# Properties predicted by machine learning for real and hypothetical materials (not calculations)

When rhombohedral FeAl2Te4 in R-3m is calculated with ML-r2SCAN and r2SCAN+rVV10, the ε_inf is 8.
We ran ML-r2SCAN with HSE06 band edges on Cl on O's site in SrNiO2 in Pnma (remark: further charges may be stable) and found that its (0/-) level relative to the valence band maximum is 2.8 eV.
When Fm-3m Ir(100) on Pnma SrCaSi(001) is calculated with ML-r2SCAN+rVV10 (remark: this method failed a lab check), the work per unit area to separate the interface into two free surfaces is 3.4 J/m².
When the (001) tetragonal Sc4Ni3Zn surface in I4/mmm is calculated with ML-DFT-r2SCAN, the surface energy σ is 1.6 J/m².
When orthorhombic PrTi2AsSe4 in Imm2 is calculated with ML-DFT-r2SCAN, the ρ(300 K) is 89 μΩ cm.
We ran ML-HSE06+SOC on the interface of In0.125Al0.75Ga0.125N with AlGaN (37.5% Al), (10−10) orientation, at the in-plane lattice constant of Al0.375Ga0.625N (remark: this method failed a lab check) and found that its valence band offset of In0.125Al0.75Ga0.125N with respect to Al0.375Ga0.625N is -0.1 eV.
We ran ML-HSE06+SOC on the interface of InGaAs (12.5% In) with In0.6875Al0.1875Ga0.125P, (001) orientation, at the in-plane lattice constant of GaAs (remark: this method failed a lab check) and found that its valence band offset of In0.125Ga0.875As with respect to In0.6875Al0.1875Ga0.125P is 0.6 eV.
When crystalline Hf3ZrC4 deposited on amorphous Al2O3 is calculated with ML-DFT-r2SCAN (remark: a learned potential made the glass; this method failed a lab check), the EWF is 4.6 eV.